ML estimates for real and hypothetical materials:

ML-HSE06, on the structure from r2SCAN+rVV10 run on triclinic Y4PdN2O7 [#2] finished: ion-clamped dielectric constant from the HSE06 hybrid functional = 4.5
ML-r2SCAN+rVV10 with HSE06 band edges run on R-3m RbNdS2(10-14) on P63/mmc GaSe(0001) (remark: 4f levels left out) finished: band offset VBM(RbNdS2) − VBM(GaSe) = 0.2 eV
ML-HSE06 with spin–orbit coupling run on Ga0.1875In0.8125As/Ga0.125In0.875P interface grown on GaSb(001) (remark: this method failed a lab check) finished: band offset CBM(In0.875Ga0.125P) − CBM(In0.8125Ga0.1875As) = 0.5 eV
ML-r2SCAN run on orthorhombic AlMg2O6 [#65], (010) surface finished: surface energy = 0.6 J/m2
ML-r2SCAN run on orthorhombic AuNiSb2 [#63] finished: average linear thermal expansion coefficient at 300 K = 15 ppm/K
ML-r2SCAN run on tetragonal Mg2AgTi [#123] finished: estimated E_gap = 0.0 eV
ML-r2SCAN+rVV10 run on amorphous TaYGeSiOx (Ta:Y:Ge:Si = 49:20:19:12) (remark: a learned potential made the glass) finished: mass density ρ_m = 6.1 g/cm^3
ML-r2SCAN run on tetragonal ScNb3Ge4Sb4 [#85] finished: plasma energy ħω_p = 2.7 eV
ML-r2SCAN run on Hf on InGaP2(001) finished: interfacial energy γ = -1.4 J/m2
ML-r2SCAN run on In2Cr3O12 [R-3] (remark: without LO-TO splitting) finished: ω_max(Γ) = 1043 cm⁻¹
ML-HSE06 with spin–orbit coupling run on Ga0.9375In0.0625N/Al0.6875In0.3125N interface grown on ZnO(0001) (remark: this method failed a lab check) finished: band offset VBM(In0.0625Ga0.9375N) − VBM(In0.3125Al0.6875N) = 0.1 eV
ML-r2SCAN+rVV10 run on Sc2Si2O7(110)/Pb(001) interface (remark: this method failed a lab check) finished: work of separation W_sep = 0.3 J/m2
ML-r2SCAN run on tetragonal LaRu2P2 [#139] finished: formation energy = -1.1 eV atom⁻¹
ML-r2SCAN+rVV10 run on trigonal Ni26PtBi9 [#157] finished: modulus of rigidity (G) = 41 GPa
ML-r2SCAN run on amorphous SiO2/HfO2 with an oxide layer of 50% Ta and 50% Po, at 10.9×10¹⁴ cations/cm² (remark: a learned potential made the glass; this method failed a lab check; the HfO2 is largely crystalline) finished: change in threshold voltage = -0.80 V
ML-r2SCAN+rVV10 with HSE06 band edges run on orthorhombic germanium monoxide [#29], Zn incorporated on the Ge sublattice, at the allowed chemical potentials that minimize its formation energy (remark: further charges may be stable) finished: energy of defect formation with the Fermi level at the gap centre = 0.9 eV